ML estimates for real and hypothetical materials (not calculations)

At the ML-r²SCAN+rVV10 with HSE06 band edges level, a missing Sc atom (VSc) in K2Sc2NpS6 (C2/m, No. 12) (remark: further charges may be stable) shows a (−1/0) defect level above the top of the valence band of 1.07 eV.